Machine-learning estimates (not calculations):

With ML-r²SCAN, we obtain for non-crystalline (Ta2O5)0.492(Bi2O3)0.175(SiO2)0.333 (remark: a learned potential made the glass) a static relative permittivity of 16.
Calculations on non-crystalline (B2O3)0.372(SiO2)0.54(Ta2O5)0.088 with ML-r²SCAN (remark: a learned potential made the glass) yield a static relative permittivity of 4.7.
Calculations on non-crystalline (ZrO2)0.953(Ta2O5)0.047 with ML-r²SCAN (remark: a learned potential made the glass) yield a static relative permittivity of 24.
Calculations on amorphous Ta60Zr36Si4 oxide with ML-r²SCAN (remark: a learned potential made the glass) yield a static relative permittivity of 19.
Calculations on non-crystalline (SiO2)0.573(In2O3)0.134(TiO2)0.207(Li2O)0.085 with ML-r²SCAN (remark: a learned potential made the glass) yield a static relative permittivity of 9.
With ML-r²SCAN, we obtain for amorphous In59As29Hf12 oxide (remark: a learned potential made the glass) a static relative permittivity of 14.
With ML-r²SCAN, we obtain for non-crystalline (SiO2)0.795(P2O5)0.108(Li2O)0.096 (remark: a learned potential made the glass) a static relative permittivity of 4.5.
With ML-r²SCAN, we obtain for amorphous Bi66Pd24La10 oxide (remark: a learned potential made the glass) a static relative permittivity of 23.
Calculations on a-Al<sub>0.53</sub>Hf<sub>0.29</sub>Si<sub>0.14</sub>La<sub>0.04</sub>O<sub>1.715</sub> with ML-r²SCAN (remark: a learned potential made the glass) yield a static relative permittivity of 11.
Calculations on non-crystalline (ZnO)0.45(WO3)0.27(SiO2)0.18(GeO2)0.1 with ML-r²SCAN (remark: a learned potential made the glass) yield a static relative permittivity of 9.
Calculations on amorphous La53Zr47 oxide with ML-r²SCAN (remark: a learned potential made the glass) yield a static relative permittivity of 25.
Calculations on non-crystalline (HfO2)0.568(Lu2O3)0.25(La2O3)0.101(SiO2)0.081 with ML-r²SCAN (remark: a learned potential made the glass) yield a static relative permittivity of 17.